Neural-network predictions for materials that may not exist.

According to ML-r2SCAN, S16Ta4TiZr6 [P6_3/mmc] has an incompressibility of 92 GPa.

At the ML-r2SCAN level, AsFe2Ir2Th5 [P2/m] shows an incompressibility of 95 GPa.